Predictions of a model fitted to DFT for real and hypothetical materials (not calculations).

Q: What does ML-DFT (r2SCAN) give for Mg2In2RuRhO8 (Cm)?
A: The total (electronic + ionic) dielectric constant is 12.

Q: What does ML-r2SCAN with HSE06 band edges give for ScPd on BeTe(110) (remark: this method failed a lab check)?
A: The n-type Schottky barrier height is 1.4 eV.

Q: What does ML-DFT (r2SCAN) give for CaLaInAl intermetallic (F-43m) (remark: without LO-TO splitting)?
A: The top zone-centre optical mode is 196 cm-1.

Task: estimate the ML-hybrid DFT (HSE06) result for CrCo2F6 (Pc).
Answer: estimated VBM–CBM gap 3.8 eV

Task: estimate the ML-hybrid DFT (HSE06) result for VHP2O7 (P21).
Answer: estimated VBM–CBM gap 3.2 eV

Task: estimate the ML-DFT (r2SCAN) result for Ba3Lu2O6 (barium lutetium oxide) (Cmce).
Answer: orientation-averaged linear expansion coefficient α(300 K) 11 ppm/°C

Task: estimate the ML-DFT (r2SCAN) result for Ta5Al2C3 (tantalum aluminum carbide) (R-3m) (remark: without LO-TO splitting).
Answer: top zone-centre optical mode 688 cm-1

Q: What does an ML model of the study of adsorption in HSE06+D4 (starting from r2SCAN's structures) give for the (13-41) surface of MnGa4Y3 (R-3m)?
A: The ΔE_ads of H (HSE06-D4) is -0.8 eV.

Task: estimate the ML-hybrid DFT (HSE06) result for SrCdAgBr5 (strontium cadmium silver bromide) (P-1).
Answer: estimated VBM–CBM gap 3.5 eV

Q: What does ML-DFT (r2SCAN) give for Y2ScAg intermetallic (Imm2)?
A: The bulk modulus is 56 GPa.

Q: What does ML-r2SCAN+rVV10 with HSE06 band edges give for Be on Ra's site in Ra3BeTe4 (P-43m) (in the growth that favours it most) (remark: further charges may be stable)?
A: The midgap formation energy is 1.6 eV.

Q: What does ML-DFT (r2SCAN) give for La5Cu8Ni2Ir3 intermetallic (R-3)?
A: The plasma energy is 2.2 eV.

Q: What does ML-DFT (r2SCAN) give for the WB2–ZnSe(001) interface?
A: The interface energy is 1.8 J/m2.

Task: estimate the ML-RPBE result for a (01-12) slab of Tb2Rh3Sn intermetallic (R-3m).
Answer: RPBE-calculated oxygen adsorption energy ΔE_O* -1.1 eV

Task: estimate the ML-r2SCAN+rVV10 result for AgMg(110) on ZnO(10−10) (wurtzite structure) (remark: this method failed a lab check).
Answer: work of separation 1.6 J/m2

Task: estimate the ML-DFT (r2SCAN) result for Sr3P2 (R-3c).
Answer: estimated VBM–CBM gap 1.3 eV

Q: What does ML-DFT (r2SCAN) give for HfTe5 (hafnium telluride) (Cm)?
A: The electronic part of the relative permittivity at the r²SCAN level is 22.

Q: What does ML-r2SCAN on a learned potential's paths give for Se diffusion via vacancies in Hf3TiSe8 (hafnium titanium selenide) (P-1) (ion charge: -2, path: the easiest)?
A: The E_m is 1.6 eV.

Q: What does ML-DFT (r2SCAN) give for an amorphous SiO2/HfO2 stack with an oxide layer whose cations are 75% lanthanum and 25% titanium (remark: a learned potential made the glass; this method failed a lab check; the HfO2 is largely crystalline)?
A: The threshold voltage shift ΔV_th is -0.50 V.

Q: What does ML-DFT (r2SCAN) give for DyRhPd2 intermetallic (Immm)?
A: The plasma energy is 4.2 eV.

Q: What does ML-r2SCAN with HSE06 band edges give for interstitial La (La_i) in LaTaO4 (lanthanum tantalum oxide) (I41/a) (remark: further charges may be stable)?
A: The transition level ε(0/-) measured from the VBM is 5.2 eV.

Task: estimate the ML-DFT (r2SCAN) result for largely disordered HfPt on amorphous HfO2 with 2 O/nm² between them (remark: a learned potential made the glass).
Answer: unrelaxed work of adhesion 4.3 J/m2

Q: What does ML-DFT (PBEsol) give for Y3MgN (Cmmm)?
A: The bulk modulus is 68 GPa.

Task: estimate the ML-r2SCAN+rVV10 with HSE06 band edges result for Re(0001)/SiO2(110) (rutile structure).
Answer: n-type Schottky barrier height 3.7 eV

Task: estimate the ML-DFT (r2SCAN) result for a (1-11) slab of FeMo2Se4 (iron molybdenum selenide) (P-1).
Answer: VBM depth below vacuum 5.2 eV

Task: estimate the ML-r2SCAN+rVV10 with HSE06 band edges result for a body-centered cubic Li(110)/tetragonal Ba2ZrO4(110) stack (remark: this method failed a lab check).
Answer: n-type Schottky barrier height 0.4 eV

Task: estimate the ML-DFT (r2SCAN) result for In and Ba on each other's sites in Ba8Ac2Al9InSn2 (R3) (charge: 0).
Answer: close anti-site pair energy 1.5 eV

Q: What does ML-r2SCAN+rVV10 with HSE06 band edges give for a Sc-on-Al substitution (Sc_Al) in Sr3AlP3 (strontium aluminum phosphide) (Cmce) (remark: further charges may be stable)?
A: The transition level ε(0/-) measured from the VBM is 2.1 eV.

Q: What does ML-r2SCAN+rVV10 give for a film of B2 PrHg(100) on hexagonal SrCuAs(10-10) (remark: this method failed a lab check)?
A: The work of separation is 1.6 J/m2.

Task: estimate the ML-DFT (r2SCAN) result for amorphous SnO2–In2O3–Ga2O3 (71.8 mol% SnO2, 24.4 mol% In2O3, 3.8 mol% Ga2O3) (remark: a learned potential made the glass).
Answer: static k value 15

Q: What does ML-DFT (r2SCAN) give for AgAl(CO3)(OH)2 (C2/c) (remark: without LO-TO splitting)?
A: The top zone-centre optical mode is 3460 cm-1.

Task: estimate the ML-r2SCAN with hybrid band edges result for amorphous La0.7Ba0.3O0.98N0.25 on 4H-SiC (remark: a learned potential made the glass; this method failed a lab check).
Answer: conduction band discontinuity (barrier for electrons) -0.5 eV